Learned estimates of DFT results for materials that may not exist (not calculations):

Calculations on Li₅ScSi₄B₂O₁₅ (space group P1̄) with ML-HSE06 yield an estimated energy gap of 7.41 eV. Calculations on the point defect V(Ba)[0] in BaLuCuSe₃ (space group Pnma) (Ba-rich conditions) with ML-r2SCAN yield an E_form of 5.30 eV.